formula  space group  method  remark  predicted bandgap energy [eV]
hexagonal Br3NaSr  P-6  ML-r²SCAN+rVV10  -  4.85
Nb3Al18Zn21W13  P-3m1  ML-r2SCAN  -  0.00
tetragonal AgErTe2  P-42_1m  ML-r²SCAN+rVV10  4f levels left out  1.08
tetragonal BeLa2Sb4  P-4m2  ML-r2SCAN  -  0.00